Estimates for ideal, clean interfaces

SrMg (100) deposited on Re (10-10) | surrogate r2SCAN+rVV10 | ideal work of separation (W_sep) 2.7 J/m2
Be (0001) bonded to C-terminated antiperovskite-structured Ti₃AlC (111) | surrogate r2SCAN+rVV10 (remark: this method has passed no lab check, and failed one on pairs that react) | separation work 3.9 J/m2
YbPd (110) deposited on Pt₂Si (112) | surrogate r2SCAN+rVV10 | ideal work of separation (W_sep) 2.9 J/m2
MgPdF₆ (0001) deposited on PbBrF (001) | surrogate r2SCAN+rVV10 | ideal work of separation (W_sep) 0.3 J/m2